Surrogate-model predictions

Q: What does estimated r²SCAN+rVV10 give for LaCu2(10-11) [P6/mmm]/Ag(110) [Fm-3m]?
A: The work of separation is 2.23 J/m².

Q: What does estimated r²SCAN+rVV10 give for Zr(10-11) [P63/mmc]/CsAu(110) [Pm-3m] (remark: this method failed a lab check: work of separation)?
A: The work of separation is 1.71 J/m².

Q: What does estimated r²SCAN+rVV10 give for LaSb(100) [Fm-3m]/MnPt(001) [P4/mmm]?
A: The work of separation is 2.25 J/m².

Q: What does estimated r²SCAN+rVV10 give for ZrS2(0001) [P-3m1]/ZnCl2(100) [Pna21]?
A: The work of separation is 0.35 J/m².

Task: estimate the estimated r²SCAN+rVV10 result for GeO2(100) [P42/mnm]/RbH(100) [Fm-3m].
Answer: work of separation 0.51 J/m²

Q: What does estimated r²SCAN+rVV10 give for Cu(110) [Fm-3m]/AlInN2(010) [Pmc21] [wurtzite (10-10)] (remark: this method failed a lab check: work of separation)?
A: The work of separation is 2.32 J/m².

Q: What does estimated r²SCAN+rVV10 give for IrGe(001) [Pnma]/Ge2As2Te5(0001) [P-3m1] (remark: this method failed a lab check: work of separation)?
A: The work of separation is 0.93 J/m².

Q: What does estimated r²SCAN+rVV10 give for Fm-3m DyH2(111) on F-43m AlSb(110) (remark: this method failed a lab check: work of separation)?
A: The work of separation is 1.14 J/m².